Estimates, from a fitted model

# ML-estimated enthalpy of formation [eV/atom]; ML-estimated total thermal conductivity [W/(m K)]; ML-estimated Debye temperature [K]; ML-estimated polycrystalline bulk modulus [GPa]
Sb$_2$S$_{2.62}$Te$_{0.38}$: -0.25, 0.9, 203, 28.1
I3NSc2: -1.6, 2.5, 189, 29.8
Rb$_2$AgErF$_6$: -3.2, 1.0, 236, 47.3
Ti$_3$Mn$_3$Co$_3$B$_4$: -0.61, 15, 645, 224
MgTi(PO$_4$)$_2$: -2.9, 3.9, 596, 80
ScSeCl: -2.1, 4.7, 248, 29.7
W3Si: -0.13, 35, 435, 303
manganese(III) chloride (MnCl$_3$): -1.3, 1.6, 209, 15.3
TcC$_3$: 0.21, 63, 772, 266
Cs$_2$Ag$_4$Mo$_4$O$_{15}$: -1.6, 0.73, 198, 41.9
AlH$_2$ (space group #139): 0.00, 19, 445, 25.8
Mn$_3$Ge$_2$H$_6$O$_{10}$: -1.6, 2.7, 465, 76
Al$_2$ZnSnN$_4$: -0.9, 20, 621, 171
Mn3VNi3AgO9: -1.7, 2.4, 433, 142
K$_6$Ti$_2$Se$_6$O: -1.6, 0.9, 175, 18.2
Na$_7$AlC$_2$O$_8$: -2.0, 1.7, 448, 49.5
Fe$_{0.3}$Y$_{0.7}$PO$_4$: -3.0, 3.6, 509, 98
Gd$_5$La$_{11}$O$_{24}$: -3.8, 2.5, 357, 120
La$_{11}$O$_{20}$ (space group #2): -3.5, 4.1, 380, 130
Ce$_{10}$Eu$_3$Sn$_6$Pb$_9$: -0.75, 3.5, 167, 51
Na3TaO8: -1.6, 1.7, 342, 45.1
SrZnC3Cl13: -1.0, 0.8, 165, 10.2
Ni$_2$TeH$_{16}$I$_4$O$_{10}$: -0.9, 1.5, 230, 20.7
cesium tetrachloroaurate (CsAuCl$_4$): -1.1, 0.69, 111, 12.1
BiS0.72Te0.28I (space group Pnma): -0.36, 0.61, 132, 23.1
RbAlH$_4$: -0.29, 2.6, 235, 10.1
RbF2: -2.0, 1.3, 184, 22.1
thallium triiodide (TlI$_3$): -0.34, 0.44, 92.1, 10.3
Tl$_2$Os: 0.35, 10, 167, 79
Sr$_4$PdF$_{10}$: -3.7, 2.4, 359, 72
Mg$_3$C$_{10}$O$_9$: -1.2, 6.9, 540, 68
NbRh$_2$: -0.43, 21, 393, 260